compound	space group	theory	result
Al2 Au1 Co7 Fe3 Mo6	P4/mmm, no. 123	ML-r2SCAN	optical reflectivity R at 633 nm 59.9 %
Cs3 O3 Sb1	P2₁3, no. 198	ML-r2SCAN	largest effective e_31 of a substrate-clamped film 0.059 C/m2
Hf1 La1 Pt1	P6̄2m, no. 189	ML-r2SCAN	ε″ (interband, 0.75 eV) 39.4
Ba3 Ge4 Zn2	C2/m, no. 12	ML-r2SCAN	transverse speed of sound 2.55 km/s